Crystal & Space group & System & Functional & Remark & Result \\
\hline
amorphous As44Ge29Te27 & - & - & ML-r2SCAN & a learned potential made the glass & static k value 22 \\
PdNbRu$_2$ & Fm$\bar{3}$m & (100) face & ML-r²SCAN+rVV10 & - & workfunction 4.4 eV \\
NbB/6H-SiC(000$\bar{1}$) & - & - & ML-r²SCAN with HSE06 band edges & this method failed a lab check & n-type Schottky barrier height 1.3 eV \\
PtRuAs$_6$ & C2/m & (110) face & ML-r2SCAN & - & workfunction 4.9 eV \\
AlAgSiTe$_4$ & Pm & - & ML-r²SCAN+rVV10 & - & predicted electronic band gap 0.4 eV \\
Ni$_4$V$_3$Tb & P4/mmm & - & ML-r2SCAN & - & formation energy from the elements -0.1 eV per atom \\
WC(10$\bar{1}$0) on a TaIr$_3$(100) substrate & - & - & ML-r²SCAN+rVV10 & this method failed a lab check & work of separation W$_{sep}$ 5.9 J/m2 \\
MnTiO$_4$ & Pbca & - & ML-r2SCAN & without LO-TO splitting & highest-frequency Γ mode without LO–TO splitting 810 cm-1 \\
MoTi$_2$B$_2$ & P4/mbm & - & ML-r2SCAN & - & intrinsic resistivity at 300 K 14 μΩ-cm \\
Ag2Se & I4132 & - & ML-r²SCAN+rVV10 & - & predicted electronic band gap 0.1 eV \\
In$_x$Ga$_{1-x}$As (x = 0.125)/In$_{0.5}$Al$_{0.1875}$Ga$_{0.3125}$As on a (001) GaSb substrate & - & - & ML-HSE06 + spin-orbit coupling & this method failed a lab check & ΔE$_c$ (In$_{0.5}$Al$_{0.1875}$Ga$_{0.3125}$As relative to In$_{0.125}$Ga$_{0.875}$As) 0.2 eV \\
Ga$_2$FeRhCa & I$\bar{4}$m2 & - & ML-r2SCAN & - & B$_0$ 87 GPa \\
PdHf$_2$ & I4/mmm & neutral palladium vacancy, palladium-rich environment & ML-r2SCAN & - & defect formation energy 2.4 eV \\
BiAlAu$_4$La$_2$ & P$\bar{3}$m1 & - & ML-r2SCAN & - & formation energy from the elements -0.7 eV per atom \\
BaHfN$_2$(001)/CuGaS$_2$(101) & - & - & ML-r²SCAN+rVV10 with HSE06 band edges & - & ΔE$_v$ (BaHfN$_2$ relative to CuGaS$_2$) 1.4 eV \\
NaTa$_x$Sb$_{1-x}$O$_3$ (x = 0.25)/Ba$_x$Pb$_{1-x}$HfO$_3$ (x = 0.5) on a (001) KTaO$_3$ substrate & - & - & an ML model of a dielectric-dependent hybrid + spin-orbit coupling & this method failed a lab check & ΔE$_v$ (NaTa$_{0.25}$Sb$_{0.75}$O$_3$ relative to Ba$_{0.5}$Pb$_{0.5}$HfO$_3$) -1.1 eV \\